Rough figures, taken from calculations and perturbed at random.

What does approximate DFT-HSE06 give for the ΔE_m for 3D migration of He migration by the interstitial mechanism in ZnSe (F-43m, zinc-blende, charge 0)? 0.89 eV.
We consider Ca migration by the interstitial mechanism in GeO2 (P42/mnm, rutile, charge +2), for which the approximate DFT-HSE06 migration energy along [0 0 1] is about 0.60 eV.
We report the approximate DFT-r2SCAN migration energy along [0 0 1] for interstitial Co diffusion in α-quartz GeO2 (doubly positive, unpaired electrons: 3) as 0.1 eV.
For Mn migration by the interstitial mechanism in HfO2 (P21/c, monoclinic, charge +3, unpaired electrons: 4), approximate DFT-HSE06 gives the migration energy for two-dimensional diffusion in the (1 0 0) plane as 3.17 eV.
The predicted migration energy along [0 0 1] for interstitial Sn diffusion in orthorhombic Si2N2O (net charge 0), using approximate DFT-HSE06, is 0.87 eV.
According to approximate DFT-r2SCAN, the migration energy along [1 -1 0] for the In–vacancy pair moving on the Ge sublattice in rutile GeO2 (net charge -5) (remark: The guest and the vacancy have formal charges of one sign, so they may repel, and be kept together only by the definition) equals 2.75 eV.
If you need the migration energy along [0 0 1] for interstitial Br diffusion in zircon-type HfSiO4 (singly positive), approximate DFT-r2SCAN gives about 0.2 eV.
Result for interstitial Ag diffusion in rhombohedral LaAlO3 (singly positive), approximate DFT-HSE06 level, ΔE_m for 3D migration: about 1.22 eV.
The entry for Au migration by the interstitial mechanism in GaN (P63mc, wurtzite, charge +1) records the approximate DFT-HSE06 migration energy for two-dimensional diffusion in the (0 0 1) plane as 0.96 eV.
The predicted ΔE_m for 3D migration for the Si–vacancy pair moving on the In sublattice in zinc-blende InP (doubly negative), using approximate DFT-r2SCAN, is about 3.0 eV.
Based on approximate DFT-r2SCAN, the ΔE_m for 3D migration for Br migration by the interstitial mechanism in MgO (Fm-3m, rock-salt, charge +1) (remark: The lowest form's or the saddle's largest moves, in the smaller cell and then in HSE06, add up to over 0.8 Å, so HSE06's value is less sure) is estimated at 2.28 eV.
Based on approximate DFT-r2SCAN, the ΔE_m for 3D migration for Si migration by the interstitial mechanism in CaF2 (Fm-3m, fluorite-type, charge +4) (remark: 8 of the search's elastic bands or relaxations gave no result, which could hide a lower path; r2SCAN's barrier changed by -0.53 eV from the smaller supercell to the larger, so it may not be converged in the cell's size; Not every hop of the path was converged in the final supercell; The lowest form's or the saddle's largest moves, in the smaller cell and then in HSE06, add up to over 0.8 Å, so HSE06's value is less sure) is estimated at 2.09 eV.
Modelling interstitial Ge diffusion in rock-salt MgO (doubly positive) with approximate DFT-r2SCAN, one finds that the ΔE_m for 3D migration is about 1.70 eV.
For the migration energy along [1 1 0] of the Zr–vacancy pair moving on the Ge sublattice in rutile GeO2 (net charge -4), approximate DFT-HSE06 yields about 3.07 eV.
